{"formula": "ScPd₃/β-Ga₂O₃(100) Schottky junction", "xc": "ML-r²SCAN with HSE06 band edges", "remark": "this method failed a lab check", "ΦBn [eV]": 0.28}
{"formula": "film of Zr₉S₂(001) (I4₁/amd) on PbS(100) (Fm3̄m)", "xc": "ML-r²SCAN+rVV10 with HSE06 band edges", "remark": "this method failed a lab check", "ΦBn [eV]": 0.15}
{"formula": "C₇Mn₂Zn₂ (211) surface", "sg": "Fd3̄m", "xc": "ML-r2SCAN meta-GGA", "γ_surf [J/m2]": 0.91}
{"formula": "film of TiAlN₂(001) (P4/mmm) [rock salt (100)] on NiSi(001) (Pnma), coincidence cell 2", "xc": "ML-r²SCAN+rVV10", "remark": "this method failed a lab check", "separation work [J/m2]": 2.51}
{"formula": "Ag₅O₆Pu", "sg": "C2/m", "xc": "ML-r2SCAN meta-GGA", "static εr": 17.7}
{"formula": "BNiO₅Rh", "sg": "Cc", "xc": "ML-r2SCAN meta-GGA", "modulus of rigidity (G) [GPa]": 95}
{"formula": "GeSn₃Sr", "sg": "I4mm", "xc": "ML-PBEsol + spin-orbit coupling", "room-temperature resistivity [μΩ-cm]": 28.6}
{"formula": "Sn₄Y", "sg": "Pnma", "xc": "ML-r2SCAN meta-GGA", "ωp [eV]": 4.31}
{"formula": "C₂GeInNb₄", "sg": "P6̄m2", "xc": "ML-r2SCAN meta-GGA", "ωp [eV]": 4.12}
{"formula": "BaAl2As2", "sg": "P21/c", "xc": "ML-r²SCAN and r²SCAN+rVV10", "high-frequency dielectric constant": 9.8}
{"formula": "amorphous tellurium aluminum oxynitride (Te₀.₇₂Al₀.₂₈O₁.₀₉N₀.₅₁₃)", "xc": "an ML model of a learned potential", "density ρ [g/cm³]": 4.47}
{"formula": "amorphous Al61Sb39 oxide", "xc": "an ML model of a learned potential", "density ρ [g/cm³]": 3.84}
{"formula": "Bi₂NaO₆V", "sg": "Cc", "xc": "ML-r²SCAN+rVV10", "CBM effective mass [m₀]": 1.97}
{"formula": "Fr3Y(PO4)2", "sg": "P21", "case": "Cl on O's site", "xc": "ML-r²SCAN with HSE06 band edges", "remark": "further charges may be stable", "donor level (0/+1) above Ev [eV]": 3.94}
{"formula": "In₀.₆₂₅Ga₀.₃₇₅As₀.₉₃₇₅P₀.₀₆₂₅–HgMgS (56.25% Hg) heterointerface, strained to GaAs (110)", "xc": "ML-HSE06 + spin-orbit coupling", "remark": "this method failed a lab check", "valence band step from Hg₀.₅₆₂₅Mg₀.₄₃₇₅S to In₀.₆₂₅Ga₀.₃₇₅As₀.₉₃₇₅P₀.₀₆₂₅ [eV]": 1.36}
{"formula": "a-B₀.₄Si₀.₃₂Y₀.₂₈Ox", "xc": "ML-r2SCAN meta-GGA", "remark": "a learned potential made the glass", "static dielectric constant": 7.7}
{"formula": "S in Ni at 700 K", "xc": "ML-r2SCAN meta-GGA", "free energy of solute segregation to grain boundaries [eV]": -1.22}
{"formula": "AcBa₂NbO₆", "sg": "R3̄", "case": "calculated at 300 K", "xc": "ML-r2SCAN meta-GGA", "phonon thermal conductivity of the isotopically pure crystal [W/(m·K)]": 1.00}
{"formula": "LaAl0.5Lu0.5O3/LaLuO3 on SrTiO3(001)", "xc": "an ML model of a dielectric-dependent hybrid + spin-orbit coupling", "remark": "this method failed a lab check", "conduction band step from LaAl₀.₅Lu₀.₅O₃ to LaLuO₃ [eV]": 0.20}
{"formula": "Nb₂SiTe₄", "sg": "P2₁/c", "case": "Hᵢ", "xc": "ML-r²SCAN+rVV10 with HSE06 band edges", "remark": "further charges may be stable", "donor level (0/+1) above Ev [eV]": 0.14}
{"formula": "PbGa3Te4", "sg": "C2/m", "xc": "ML-r²SCAN+rVV10", "remark": "without LO-TO splitting", "highest optical phonon frequency at Γ [cm^-1]": 256}
{"formula": "RhSi(110)/Mo(110) interface", "xc": "ML-r²SCAN+rVV10", "remark": "this method failed a lab check", "ideal work of separation (W_sep) [J/m2]": 4.09}
{"formula": "Au₂BaO₂", "sg": "I4₁/amd", "case": "interstitial Ba (Baᵢ) diffusion, ion charge: 2, path: the easiest", "xc": "ML-HSE06 on a learned potential's paths", "migration barrier [eV]": 0.48}
{"formula": "BL Li₂SeO₃", "xc": "ML-r²SCAN+rVV10", "remark": "this method failed a lab check", "interfacial work of separation [J/m2]": 0.254}
{"formula": "ScPd₂Ga/ZnO(0001̄) Schottky junction", "xc": "ML-r2SCAN meta-GGA", "areal energy density of the interface [J/m2]": -2.78}
{"formula": "I₂SSn₂", "sg": "Pnma", "case": "Liᵢ", "xc": "an ML model of the study of a defect (r²SCAN+rVV10, against HSE06's band edges)", "remark": "further charges may be stable", "defect formation energy at mid-gap under the most favorable growth conditions [eV]": 0.57}
{"formula": "Mn₉Ti₂Zr (101̄) surface", "sg": "C2/m", "xc": "ML-r2SCAN meta-GGA", "γ_surf [J/m2]": 2.01}
{"formula": "NiTe", "sg": "P1", "case": "neutral Te vacancy, Te-rich", "xc": "ML-r2SCAN meta-GGA", "formation energy E_f [eV]": 1.94}
{"formula": "Li₂O₁₁Sb₄", "sg": "C2/m", "xc": "ML-r2SCAN meta-GGA", "remark": "without LO-TO splitting", "highest optical phonon frequency at Γ [cm^-1]": 864}
{"formula": "InAs₀.₅P₀.₃₁₂₅Sb₀.₁₈₇₅–In₀.₁₂₅Al₀.₈₇₅As₀.₂₅Sb₀.₇₅ heterointerface, strained to In₀.₇₅Al₀.₂₅As (001)", "xc": "ML-HSE06 + spin-orbit coupling", "remark": "this method failed a lab check", "valence band step from In₀.₁₂₅Al₀.₈₇₅As₀.₂₅Sb₀.₇₅ to InAs₀.₅P₀.₃₁₂₅Sb₀.₁₈₇₅ [eV]": -0.04}
{"formula": "Rb2Zn2O3", "sg": "R-3m", "xc": "ML-r2SCAN meta-GGA", "remark": "without LO-TO splitting", "highest optical phonon frequency at Γ [cm^-1]": 640}
{"formula": "SrHf₀.₂₅Ti₀.₇₅O₃–BaTiO₃ heterointerface, strained to K₀.₅Na₀.₅TaO₃ (001)", "xc": "an ML model of a dielectric-dependent hybrid + spin-orbit coupling", "remark": "this method failed a lab check", "valence band step from BaTiO₃ to SrHf₀.₂₅Ti₀.₇₅O₃ [eV]": -0.34}